Crystal, Symmetry, Functional, Remark, Result
Ca₈Pd₂Cu₃, Cmmm, ML-r2SCAN, -, estimated band-gap energy 0.00 eV
SrCuRuO6, C2/c, ML-HSE06, -, estimated band-gap energy 1.59 eV
CuAl2 on InGaP2(001), -, ML-r²SCAN with HSE06 band edges, this method failed a lab check, Schottky barrier Φn 0.76 eV
Ba₃Hf₂S₇, I4/mmm, ML-GW (G0W0@r²SCAN), -, estimated band-gap energy 1.89 eV
ScBi₃Ir₄O₁₂, Pm, ML-r²SCAN+U, -, electron effective mass 1.29 m0
Zr₆InCuBi, C2/m, ML-r2SCAN, -, formation enthalpy -0.25 eV per atom
TiGaAgAu₆, Amm2, ML-r2SCAN, -, modulus of rigidity (G) 31.4 GPa
"a-SiPBaOxNy (Si:P:Ba = 90:6:4, O:N = 15:85)", -, ML-r²SCAN+rVV10, a learned potential made the glass, tensile modulus 209 GPa